Estimated by a model fitted to DFT

{"compound": "Cr(110) on a Ti-terminated Ti2SnC(0001) substrate", "method": "ML-estimated r²SCAN+rVV10", "remark": "this method has passed no lab check, and failed one on pairs that react", "work of separation [J m-2]": 4.47}
{"compound": "tetragonal ThOS(001) covered by cubic NiO(100)", "method": "ML-estimated r²SCAN+rVV10", "work of separation [J m-2]": 0.74}
{"compound": "cubic Ca(100) covered by tetragonal TiAl3(101)", "method": "ML-estimated r²SCAN+rVV10", "work of separation [J m-2]": 1.9}
{"compound": "orthorhombic NiB(010) covered by trigonal Ni2In3(10-10)", "method": "ML-estimated r²SCAN+rVV10", "work of separation [J m-2]": 2.68}
{"compound": "cubic GeTe(100) covered by tetragonal AgLaOS(102)", "method": "ML-estimated r²SCAN+rVV10", "work of separation [J m-2]": 0.97}
{"compound": "Pm-3m TbZn(110) on Fd-3m LuIr2(100)", "method": "ML-estimated r²SCAN+rVV10", "work of separation [J m-2]": 3.61}
{"compound": "cubic MgPd(100) covered by tetragonal CoGa3(100)", "method": "ML-estimated r²SCAN+rVV10", "work of separation [J m-2]": 3.41}
{"compound": "trigonal CaMg2N2(0001) covered by cubic ScB12(111)", "method": "ML-estimated r²SCAN+rVV10", "remark": "this method failed a lab check: work of separation", "work of separation [J m-2]": 2.29}
{"compound": "Cd(0001) on a CaMoO4(112) substrate", "method": "ML-estimated r²SCAN+rVV10", "remark": "this method failed a lab check: a work of adhesion's change between two substrates", "work of separation [J m-2]": 0.4}
{"compound": "cubic PbS(111) covered by hexagonal SrAgP(10-12)", "method": "ML-estimated r²SCAN+rVV10", "work of separation [J m-2]": 0.82}
{"compound": "tetragonal Sr2TiO4(001) covered by rhombohedral NaRhO2(10-14)", "method": "ML-estimated r²SCAN+rVV10", "work of separation [J m-2]": 0.96}
{"compound": "P-3m1 SrMg2As2(0001) on Fm-3m SrSe(100)", "method": "ML-estimated r²SCAN+rVV10", "work of separation [J m-2]": 0.57}
{"compound": "orthorhombic DyCl3(010) covered by tetragonal Ta2Si(112)", "method": "ML-estimated r²SCAN+rVV10", "remark": "this method failed a lab check: work of separation", "work of separation [J m-2]": 1.03}
{"compound": "cubic CrN(100) covered by orthorhombic FeAs2(101)", "method": "ML-estimated r²SCAN+rVV10", "work of separation [J m-2]": 1.42}
{"compound": "cubic Cu(110) covered by hexagonal Os(0001)", "method": "ML-estimated r²SCAN+rVV10", "work of separation [J m-2]": 3.84}
{"compound": "Fd-3m ScNi2(100) on Im-3m Mo(110)", "method": "ML-estimated r²SCAN+rVV10", "work of separation [J m-2]": 4.08}